Approximate values: calculated results with some random noise added.

Our approximate r2SCAN+rVV10 with HSE06 band edges estimate of the electron injection barrier for monoclinic Pt5Se4(001) on a cubic Si(110) substrate (remark: this method failed a lab check: a barrier's change between two metals on one substrate) is 0.5 eV.
The approximate HSE06 + SOC prediction for the band offset VBM(first layer) − VBM(second layer) of the AlAs0.375P0.125Sb0.5/GaAsSb (Sb content 56.25%) heterojunction (substrate: InP(110)) is about -0.61 eV.
For the In0.1875Al0.0625Ga0.75Sb/GaSb heterojunction (substrate: GaSb(001)), approximate HSE06 + SOC gives the band offset CBM(second layer) − CBM(first layer) as about -0.02 eV.
With exchange and correlation described by approximate DFT (r2SCAN), the E_a for diffusion for Ni migration by the vacancy mechanism in Ru (P63/mmc, hcp, on Ru's site, paired with a vacancy of Ru) is about 4.55 eV.
